# Surrogate-model predictions for materials that may not exist

We ran ML-DFT-HSE06 on orthorhombic Cd2GeSiN4 (space group Pmn2_1, No. 31) and found that its static dielectric constant is 11.
When C6H5Cl3KNO5Ru (space group P-1) is calculated with ML-r2SCAN and r2SCAN+rVV10, the static dielectric constant is 4.8.
We ran ML-r2SCAN and r2SCAN+rVV10 on monoclinic Sb2SiSe5 (space group P2_1/m, No. 11) and found that its static dielectric constant is 25.
When triclinic SnMn2MgO6 (space group P1, No. 1) is calculated with ML-r2SCAN+U and HSE06, the static dielectric constant is 13.
We ran ML-DFT-HSE06 on rhombohedral GaZnSbTe (space group R3m, No. 160) and found that its static dielectric constant is 12.
We ran ML-r2SCAN+U and HSE06 on triclinic V2Er2O7 (space group P-1, No. 2) and found that its static dielectric constant is 15.
We ran ML-r2SCAN and HSE06 on triclinic Hf2K3F14 (space group P-1, No. 2) and found that its static dielectric constant is 7.
When tetragonal ZnLiFrSe2 (space group I-4m2, No. 119) is calculated with ML-r2SCAN+rVV10, the static dielectric constant is 9.
When monoclinic MnMgSi2O6 (space group C2, No. 5) is calculated with ML-r2SCAN+U and HSE06, the static dielectric constant is 8.
We ran ML-r2SCAN and r2SCAN+rVV10 on monoclinic Sn3Ca2SrTe6 (space group C2/m, No. 12) and found that its static dielectric constant is 55.
We ran ML-r2SCAN and r2SCAN+rVV10 on cubic TaAg3S4 (space group P-43m, No. 215) and found that its static dielectric constant is 4.9.
When hexagonal Cs2W3O12Te (space group P6_3, No. 173) is calculated with ML-DFT-r2SCAN, the static dielectric constant is 17.
When rhombohedral ordered Ge0.5Si0.5F3 (space group R-3, No. 148) is calculated with ML-r2SCAN+U and HSE06, the static dielectric constant is 16.
We ran ML-r2SCAN and r2SCAN+rVV10 on orthorhombic Bi2S3 (space group Cmc2_1, No. 36) and found that its static dielectric constant is 58.
We ran ML-r2SCAN+U and HSE06 on triclinic Nb3VP6O24 (space group P1, No. 1) and found that its static dielectric constant is 10.
We ran ML-DFT-r2SCAN on triclinic Al3O5H (space group P1, No. 1) and found that its static dielectric constant is 10.